Estimated by a model fitted to DFT

InGaZnO4 (P2/m), Sr on Ga's site next to a vacancy of Zn, an ordered alloy by surrogate DFT-HSE06 => binding energy (positive if they attract) (Sr_Ga(-1) + v_Zn(-2) → Sr_Ga–v_Zn(-3)) -0.31 eV
m-hafnium dioxide, indium–silver defect pair ($\mathrm{In_{Hf}}$–$\mathrm{Ag_{Hf}}$) by estimated DFT-HSE06 => binding energy (positive if they attract) (Ag_Hf(-1) + In_Hf(-1) → Ag_Hf–In_Hf(-2)) 0.2 eV
diamond cubic Si (Fd-3m), Ag on Si's site next to interstitial Mn by ML-DFT-HSE06 => binding energy (positive if they attract) (Ag_Si(0) + Mn_i(+1) → Ag_Si–Mn_i(+1)) 1.4 eV